| Formula | Theory | Remark | Threshold shift [V] |
|---|---|---|---|
| amorphous SiO2/HfO2 with a mixed-oxide dipole layer (75% Bi, 25% Sm) | ML-r²SCAN | a learned potential made the glass; this method failed a lab check; the HfO2 is largely crystalline | -0.67 |
| amorphous SiO2/HfO2 with an oxide layer of 75% Y and 25% Pr | ML-r²SCAN | a learned potential made the glass; this method failed a lab check; the HfO2 is largely crystalline | -0.46 |
| amorphous SiO2/HfO2 with an oxide layer of 50% Sc and 50% Ti, at 3.6×10¹⁴ cations/cm² | ML-r²SCAN | a learned potential made the glass; this method failed a lab check; the HfO2 is largely crystalline | -0.07 |
| amorphous SiO2/HfO2 with a mixed-oxide dipole layer (75% Ta, 25% Ba) | ML-r²SCAN | a learned potential made the glass; this method failed a lab check; the HfO2 is largely crystalline | -0.55 |